Properties predicted by machine learning for real and hypothetical materials:

When La4Zn4Cu3SiPt8 (P4/nmm, No. 129) is calculated with ML-DFT (r2SCAN), the interband ε2 (3 eV) is 12.

We ran ML-r2SCAN + SOC on ScCoH6 (R-3m) and found that its conduction spin splitting coefficient α is 0.000 eV Å.

When Ba4Eu4Mn3PtO15 (P6_3mc, No. 186) is calculated with ML-DFT (r2SCAN), the largest atomic moment is 6 μB.

We ran ML-r2SCAN with HSE06 band edges on a substitutional Sb impurity at the Ge site (SbGe) in GeO2 (germanium dioxide) (Pbcn, No. 60) (remark: further charges may be stable) and found that its transition level below conduction band (+1/0) is 0.0 eV.

When Ni2Rh5 (C2/c, No. 15) is calculated with ML-DFT (r2SCAN), the spin polarisation of current is -8 %.

When Al on Mg's site in MgZnS2 (P3m1) (in the growth that favours it most) is calculated with ML-r2SCAN+rVV10 with HSE06 band edges (remark: further charges may be stable), the formation energy with Fermi level at valence band top (charge +1) is -2.5 eV.

When GeNi6Al (P4/mmm) is calculated with ML-DFT (r2SCAN), the sunlight absorbed by an opaque piece is 33 %.

We ran ML-DFT (r2SCAN) on Hg2Ta2O7 (Fd-3m, No. 227) and found that its hole Frohlich coupling is 4.

We ran ML-r2SCAN shifted to the HSE06 gap on La5LiS8 (P-1, No. 2) and found that its refractive index at long wavelengths is 2.5.

When Co2Rh3Pt4 (C2/m) is calculated with ML-DFT (r2SCAN), the resistivity times mean free path along worst axis is 12 ×10⁻¹⁶ Ω m².

We ran ML-r2SCAN shifted to the HSE06 gap on LuBiO3 (R-3, No. 148) and found that its birefringence at 589 nm is 0.05.

We ran ML-DFT (r2SCAN) on MnCuGaAl (Pmmm) and found that its reflectance (550 nm) is 51 %.